Ti3Co2Ga3 (P-62m) was studied in ML-r²SCAN, where its formation energy equals -0.44 eV/atom.
amorphous Fe-P-C alloy (18 at.% P and 6 at.% C, balance Fe) was studied in ML-r²SCAN (remark: a learned potential made the glass), where its formation energy equals -0.03 eV/atom.
Within ML-r²SCAN, amorphous aluminum silicon scandium oxide (Al0.47Si0.36Sc0.17O1.68) (remark: a learned potential made the glass) is found to have a predicted gap with tail states of 4.30 eV.
Within ML-r²SCAN, NbRhSn (Cm) (temperature: 300 K) is found to have an isotopically pure lattice thermal conductivity of 15.8 W/(m K).